Learned estimates of DFT results for real and hypothetical materials (not calculations)

According to ML-HSE06 + spin-orbit coupling, In0.6875Al0.3125As/In0.625Al0.375P on GaSb(001) (remark: this method failed a lab check) has a hole barrier from the first layer into the second of 0.21 eV.
According to ML-HSE06 + spin-orbit coupling, Ga0.9375Al0.0625As/ZnTe0.5625S0.4375 grown on GaAs(110) (remark: this method failed a lab check) has a hole barrier from the first layer into the second of 0.29 eV.
At the ML-HSE06 + spin-orbit coupling level, Cd0.125Mg0.875Se0.875Te0.125/GaSb0.875As0.125 grown on Zn0.375Cd0.625Se(001) (remark: this method failed a lab check) shows a hole barrier from the first layer into the second of -1.98 eV.
At the ML-HSE06 + spin-orbit coupling level, Ga0.6875In0.3125As/Al0.25Ga0.75As0.5625Sb0.4375 grown on GaAs(001) (remark: this method failed a lab check) shows a hole barrier from the first layer into the second of -0.35 eV.
At the ML-HSE06 + spin-orbit coupling level, Hg0.5625Mg0.4375S0.625Se0.375/ZnTe0.5625Se0.4375 grown on InAs0.5625Sb0.4375(110) (remark: this method failed a lab check) shows a hole barrier from the first layer into the second of -0.64 eV.
According to ML-HSE06 + spin-orbit coupling, Si0.84375Ge0.0625Sn0.09375/AlAs on Si0.5Ge0.5(001) (remark: this method failed a lab check) has a hole barrier from the first layer into the second of 0.54 eV.
According to ML-HSE06 + spin-orbit coupling, AlSb0.9375As0.0625/In0.5Al0.4375Ga0.0625As grown on Al0.3125Ga0.6875Sb(001) (remark: this method failed a lab check) has a hole barrier from the first layer into the second of 0.20 eV.
At the ML-HSE06 + spin-orbit coupling level, Ga0.0625Al0.9375N/Mg0.125Cd0.0625Zn0.8125O grown on Cd0.25Zn0.75O(0001) (remark: this method failed a lab check) shows a hole barrier from the first layer into the second of -0.23 eV.
According to ML-HSE06 + spin-orbit coupling, Ge0.46875Si0.53125/AlSb0.1875P0.8125 grown on Ge(110) (remark: this method failed a lab check) has a hole barrier from the first layer into the second of 0.69 eV.
According to ML-HSE06 + spin-orbit coupling, In0.875Ga0.125As0.25P0.75/MgTe0.0625Se0.9375 grown on In0.5Al0.5As(110) (remark: this method failed a lab check) has a hole barrier from the first layer into the second of 1.25 eV.
According to ML-HSE06 + spin-orbit coupling, Ga0.75Al0.25P/Zn0.4375Cd0.4375Mg0.125Se grown on GaSb(001) (remark: this method failed a lab check) has a hole barrier from the first layer into the second of 0.76 eV.
At the ML-HSE06 + spin-orbit coupling level, Ga0.5In0.5As/In0.3125Ga0.6875As0.3125P0.6875 grown on In0.25Al0.75As(001) (remark: this method failed a lab check) shows a hole barrier from the first layer into the second of 0.25 eV.